Output of a DFT surrogate (not simulated directly)

Crystal	Symmetry	Case	Theory	Remark	Result
Al$_{3}$In$_{4}$	#166	-	ML-r2SCAN	-	Drude plasma energy ħΩ_p 8.7 eV
SbIn2Te3	Immm	(010) surface	ML-r2SCAN	-	E$_{vac}$ − E$_{F}$ 4.4 eV
amorphous Si67La33 oxynitride with 6% N	-	-	ML-r2SCAN	a learned potential made the glass	formation energy per atom (ΔE$_{f}$) -3.1 eV per atom
Sc17Ta2Ga3N16	R-3m	neutral N vacancy, N-rich	ML-r2SCAN	-	E$_{f}$ 4.0 eV
C$_{4}$HfNb$_{3}$	#65	-	ML-r2SCAN, from the Fermi surface	-	average Drude plasma frequency 6.1 eV
WO$_{3}$(010) with a Ni(001) overlayer	-	-	ML-r2SCAN+rVV10	this method failed a lab check	reversible work per unit area to separate the interface into two free surfaces 1.1 J m⁻²
Ag$_{2}$Al$_{5}$Li$_{3}$S$_{10}$	#33	-	ML-r2SCAN	-	E$_{form}$ -1.2 eV per atom
Co$_{2}$La$_{6}$N	#12	-	ML-r2SCAN	-	electron-phonon resistivity at 300 K 129 micro-ohm cm
junction between NaNbO$_{3}$ and KTa$_{0.5}$Nb$_{0.5}$O$_{3}$, coherently strained to (001)-oriented KTa$_{0.5}$Nb$_{0.5}$O$_{3}$	-	-	an ML model of a dielectric-dependent hybrid+SOC	this method failed a lab check	conduction band offset E$_{c}$(KTa$_{0.5}$Nb$_{0.5}$O$_{3}$) − E$_{c}$(NaNbO$_{3}$) 0.0 eV
crystalline MoPd electrode on HfO$_{2}$, with 4.5 O/nm² at the interface	-	-	ML-r2SCAN	a learned potential made the glass	work of separation with slabs frozen at the interface geometry 2.6 J m⁻²
a-Ga-Si (12 at.% Si, balance Ga)	-	-	ML-r2SCAN+D3	a learned potential made the glass	estimated band gap (tail states excluded) 1.8 eV
P42/mnm RuO2(100) on I4/mcm Cr5B3(101), fit 4	-	-	ML-r2SCAN+rVV10	this method failed a lab check	work per unit area to separate the interface into two free surfaces 4.8 J m⁻²
GaSiSe	R-3m	(10-14) surface	ML-r2SCAN+D4	-	ionization energy 5.4 eV
Co(Tl) alloy at 850 K	-	-	ML-r2SCAN	-	segregation free energy at grain boundaries (ΔF$_{seg}$) -0.9 eV
junction between In$_{0.25}$Ga$_{0.75}$P and In$_{0.125}$Al$_{0.5}$Ga$_{0.375}$As, coherently strained to (001)-oriented GaAs	-	-	ML-HSE06+SOC	this method failed a lab check	conduction band offset E$_{c}$(In$_{0.125}$Al$_{0.5}$Ga$_{0.375}$As) − E$_{c}$(In$_{0.25}$Ga$_{0.75}$P) 0.1 eV
amorphous Ge94Al6 oxide	-	-	ML-r2SCAN	a learned potential made the glass	estimated band gap (tail states included) 3.8 eV
Gd$_{7}$O$_{48}$W$_{12}$Y	#146	-	ML-HSE06	-	total (electronic + ionic) dielectric constant 5.9
amorphous Si53Y35Mg12 oxynitride with 26% N	-	-	an ML model of a learned potential	-	ρ 3.7 g/cm^3
junction between Al$_{0.75}$Ga$_{0.25}$As$_{0.8125}$P$_{0.1875}$ and In$_{0.5625}$Al$_{0.4375}$As, coherently strained to (001)-oriented GaSb	-	-	ML-HSE06+SOC	this method failed a lab check	conduction band offset E$_{c}$(In$_{0.5625}$Al$_{0.4375}$As) − E$_{c}$(Al$_{0.75}$Ga$_{0.25}$As$_{0.8125}$P$_{0.1875}$) -0.2 eV
K$_{12}$Mo$_{2}$O$_{15}$W	#2	temperature: 300	ML-r2SCAN	-	lattice contribution to the thermal conductivity at room temperature (directional average, single isotope per element, r2SCAN + BTE) 0.9 W/(m K)
Co$_{2}$NSn(201)	#62	-	ML-r2SCAN	-	E$_{vac}$ − E$_{F}$ 4.5 eV
BGaOPr$_{4}$	#63	-	ML-r2SCAN	4f levels left out	estimated bandgap 0.0 eV
monolayer PdSe2 on Pt(111)	-	-	ML-r2SCAN+rVV10 with HSE06 band edges	this method failed a lab check	n-type Schottky barrier 1.0 eV
CrIn$_{2}$S$_{6}$Y	#146	Mn atom occupying an In lattice site, in the growth that favours it most	ML-r2SCAN with HSE06 band edges	further charges may be stable	defect formation energy E^f for a mid-gap Fermi level 0.3 eV